Machine-learning estimates, not calculations

[ML-estimated r2SCAN+rVV10] R-3m As(0001) on Pm-3m NbRh3(100): ideal work of separation (W_sep) = 2.56 J/m2
[ML-estimated r2SCAN+rVV10] Pm-3m TmTl(111) on top of I41md NbAs(001): ideal work of separation (W_sep) = 2.89 J/m2
[ML-estimated r2SCAN+rVV10] Fm-3m Ca(100) on top of P63/mmc MoSe2(0001) (remark: this method failed a lab check: work of separation): ideal work of separation (W_sep) = 1.13 J/m2
[ML-estimated r2SCAN+rVV10] Fm-3m TiC(100) on top of Pm-3m LaPb3(110): ideal work of separation (W_sep) = 1.34 J/m2
[ML-estimated r2SCAN+rVV10] P4/mmm CoPt(101) on top of Cmcm CaAg(010): ideal work of separation (W_sep) = 2.66 J/m2
[ML-estimated r2SCAN+rVV10] I4/mmm ZrH2(101) on top of Pm-3m TiRe(110): ideal work of separation (W_sep) = 3.51 J/m2
[ML-estimated r2SCAN+rVV10] P6322 Ni3N(0001) on top of Cmc21 HfGeTe4(010) (remark: this method failed a lab check: work of separation): ideal work of separation (W_sep) = 1.47 J/m2
[ML-estimated r2SCAN+rVV10] Im-3m Nb(110) on top of Pm-3m Rb3AuO(110) (remark: this method failed a lab check: work of separation): ideal work of separation (W_sep) = 0.32 J/m2
[ML-estimated r2SCAN+rVV10] Sr(111) on top of HfO2(101) (tetragonal zirconia structure) (remark: this method failed a lab check: a work of adhesion's change between two substrates): separation work = 0.9 J/m2
[ML-estimated r2SCAN+rVV10] Pm-3m TmTl(110) on F-43m TaRuSb(110) (remark: this method failed a lab check: work of separation): ideal work of separation (W_sep) = 2.66 J/m2
[ML-estimated r2SCAN+rVV10] Pm-3n W(110) on top of Pmmn CuTe(001): ideal work of separation (W_sep) = 2.07 J/m2
[ML-estimated r2SCAN+rVV10] P-6m2 WC(11-20) on top of Fm-3m PbS(100) (remark: this method failed a lab check: work of separation): ideal work of separation (W_sep) = 2.14 J/m2
[ML-estimated r2SCAN+rVV10] Cu(111) on top of NbSi2(0001) (C40 type) (remark: this method has passed no lab check, and failed one on pairs that react): separation work = 3.32 J/m2
[ML-estimated r2SCAN+rVV10] Pm-3m CoAl(100) on top of F-43m BN(100) (remark: this method failed a lab check: work of separation): ideal work of separation (W_sep) = 4.15 J/m2
[ML-estimated r2SCAN+rVV10] Cmcm ZrGe2(010) on top of Fm-3m SrS(100) (remark: this method failed a lab check: work of separation): ideal work of separation (W_sep) = 0.7 J/m2
[ML-estimated r2SCAN+rVV10] Im-3m V(110) on top of Pnma CaSnO3(001) (remark: this method failed a lab check: work of separation): ideal work of separation (W_sep) = 4.5 J/m2
[ML-estimated r2SCAN+rVV10] Ccce AuSn4(010) on P63/mmc Nb2AlC(0001): ideal work of separation (W_sep) = 3.36 J/m2
[ML-estimated r2SCAN+rVV10] Fm-3m DyH2(111) on top of Pm-3m ErMg(100): ideal work of separation (W_sep) = 1.6 J/m2
[ML-estimated r2SCAN+rVV10] Fm-3m Ni(110) on top of R-3m RbSmSe2(10-14) (remark: this method failed a lab check: work of separation): ideal work of separation (W_sep) = 1.55 J/m2
[ML-estimated r2SCAN+rVV10] Pm-3m MgAu(110) on top of P63/mmc Ta2AlC(0001): ideal work of separation (W_sep) = 3.45 J/m2
[ML-estimated r2SCAN+rVV10] Pm-3m TiRu(111) on P63/mmc TaS2(0001): ideal work of separation (W_sep) = 2.66 J/m2
[ML-estimated r2SCAN+rVV10] Cmcm Pd3Te2(021) on R3m InSe(0001) (remark: this method failed a lab check: work of separation): ideal work of separation (W_sep) = 0.51 J/m2
[ML-estimated r2SCAN+rVV10] P63/mmc MgMoN2(0001) on top of Pmc21 ScAlN2(100) [wurtzite (11-20)]: ideal work of separation (W_sep) = 2.19 J/m2
[ML-estimated r2SCAN+rVV10] P63/mmc Be(10-11) on top of I-42d MgSiAs2(001) (remark: this method failed a lab check: work of separation): ideal work of separation (W_sep) = 1.71 J/m2